W2CoRh5 [Amm2]
functional: ML-r²SCAN
E<sub>f</sub>: -0.20 eV atom⁻¹

HgCu<sub>2</sub>Se<sub>3</sub> [#9]
functional: ML-r2SCAN+rVV10
E<sub>f</sub>: -0.17 eV atom⁻¹

NaCsSiF<sub>6</sub> [#33]
functional: ML-r²SCAN
E<sub>f</sub>: -3.41 eV atom⁻¹

NiN<sub>2</sub>O<sub>7</sub> [#4]
functional: ML-r2SCAN+U
E<sub>f</sub>: -0.42 eV atom⁻¹

Ga<sub>3</sub>InMg<sub>2</sub>O<sub>8</sub> [#166]
functional: ML-r²SCAN
E<sub>f</sub>: -2.32 eV atom⁻¹

GaSc<sub>4</sub>N<sub>5</sub> [#166]
functional: ML-r²SCAN
E<sub>f</sub>: -1.74 eV atom⁻¹

Ga<sub>2</sub>CoZr<sub>8</sub> [#2]
functional: ML-r²SCAN
E<sub>f</sub>: -0.26 eV atom⁻¹

CuCa<sub>3</sub>LiO<sub>6</sub> [#167]
functional: ML-HSE
E<sub>f</sub>: -2.04 eV atom⁻¹

Ag<sub>5</sub>Cu<sub>3</sub> [#99]
functional: ML-r²SCAN
E<sub>f</sub>: 0.07 eV atom⁻¹

W<sub>2</sub>NbO<sub>8</sub>F [#9]
functional: ML-HSE06+D3
E<sub>f</sub>: -2.41 eV atom⁻¹

CuAs2O4 [P42/m]
functional: ML-r2SCAN+U
E<sub>f</sub>: -1.17 eV atom⁻¹

CuPt<sub>2</sub>Sc<sub>2</sub> [#12]
functional: ML-r²SCAN
E<sub>f</sub>: -0.98 eV atom⁻¹

Ag<sub>4</sub>Cu<sub>21</sub>Tl<sub>7</sub>Mg<sub>28</sub>Y [#166]
functional: ML-r²SCAN
E<sub>f</sub>: -0.11 eV atom⁻¹

RhPt<sub>3</sub>Ir<sub>3</sub>Fe<sub>2</sub> [#119]
functional: ML-r²SCAN
E<sub>f</sub>: -0.15 eV atom⁻¹

Be<sub>3</sub>AgCu<sub>5</sub>Ti [#99]
functional: ML-r²SCAN
E<sub>f</sub>: -0.07 eV atom⁻¹

Co<sub>9</sub>CdMg<sub>3</sub>Li<sub>2</sub>Ge [#115]
functional: ML-r²SCAN
E<sub>f</sub>: 0.06 eV atom⁻¹

Cr<sub>7</sub>Cs<sub>24</sub>GeO<sub>28</sub> [#1]
functional: ML-HSE
E<sub>f</sub>: -1.68 eV atom⁻¹

SrAgTlBr<sub>4</sub> [#11]
functional: ML-r2SCAN+rVV10
E<sub>f</sub>: -1.40 eV atom⁻¹

AlSc<sub>6</sub>CoO<sub>12</sub> [#148]
functional: ML-r²SCAN
E<sub>f</sub>: -3.46 eV atom⁻¹

NbMnCo4Ge2 [Amm2]
functional: ML-r²SCAN
E<sub>f</sub>: -0.18 eV atom⁻¹

Ga<sub>10</sub>CoLa<sub>2</sub> [#139]
functional: ML-r²SCAN
E<sub>f</sub>: -0.49 eV atom⁻¹

WFeAs [P-62m]
functional: ML-r²SCAN
E<sub>f</sub>: 0.13 eV atom⁻¹

CuNiMn<sub>2</sub>N [#123]
functional: ML-r²SCAN
E<sub>f</sub>: -0.27 eV atom⁻¹

ZnLa<sub>2</sub>C [#12]
functional: ML-r2SCAN+rVV10
E<sub>f</sub>: -0.26 eV atom⁻¹